Within ML-r2SCAN with HSE06 band edges, interstitial Zn in ScInF4 (C2/c) (remark: further charges may be stable) is found to have a transition level above valence band (0/-1) of 2.64 eV.

a Na2S(110) [Fm-3m]/CeO2(110) [Fm-3m] junction was studied in ML-r2SCAN+rVV10 with HSE06 band edges, where its valence offset (film less substrate) equals 1.27 eV.

an YB2(10-10) [P6/mmm]/SrCuAs(11-20) [P6_3/mmc] junction, fit 3 was studied in ML-r2SCAN+rVV10 (remark: this method failed a lab check), where its work of separation equals 2.39 J/m².

the MoN4V3 (0 0 1) surface (P-4m2) was studied in ML-r2SCAN meta-GGA, where its surface energy equals 1.52 J/m2.

Within ML-r2SCAN meta-GGA, BLi3N2 (P2_1/c) (300 K) is found to have an isotopically pure lattice thermal conductivity of 3.3 W/(m K).

Within ML-r2SCAN with HSE06 band edges, a Sn monovacancy (V_Sn) in AgGeP3Sn (Cm) (at the chemical potential limit most favorable to the defect) (remark: further charges may be stable) is found to have a formation energy with Fermi level in mid gap of 1.30 eV.

A neutral Mn vacancy in Cs4MnBiTe (R3m) (Mn-rich) was studied in ML-r2SCAN+rVV10, where its defect formation energy equals 0.56 eV.

Within ML-r2SCAN meta-GGA, the double perovskite AlH6K2Na (1 1 0) surface is found to have an ionization energy of 4.69 eV.

CoPd3Sc4 (Im-3m) was studied in ML-r2SCAN meta-GGA, where its phonon-limited resistivity at 300 K equals 10.8 μΩ cm.

ML PbI2 contacted by TiTe2 was studied in ML-r2SCAN+rVV10 with HSE06 band edges (remark: this method failed a lab check), where its electron barrier equals 0.78 eV.

a solid solution of cobalt in platinum at a temperature of 400 K was studied in ML-r2SCAN meta-GGA, where its free energy of segregation to grain boundaries equals 0.04 eV.

the interface of In0.1875Ga0.8125As0.625Sb0.375 with InAlAs (62.5% In), coherently strained to (110)-oriented InAs0.4375P0.5625 was studied in ML-HSE06+SOC (remark: this method failed a lab check), where its electron barrier from the first layer into the second equals 0.13 eV.

Within ML-r2SCAN+rVV10, the (001) surface of Y5Al3C4 (P4/mbm) is found to have a surface energy of 1.57 J/m2.

Cr2O7SSr2 (I4cm) was studied in ML-r2SCAN+rVV10, where its hole mass equals 4.9 m_e.

the interface of GaAs with Si, coherently strained to (001)-oriented Si0.375Ge0.625 was studied in ML-HSE06+SOC (remark: this method failed a lab check), where its electron barrier from the first layer into the second equals -0.64 eV.

Within ML-HSE06 hybrid DFT, the O6Sc3V (10-11) surface (R-3) (from the bulk band edges) is found to have an ionization energy of 5.36 eV.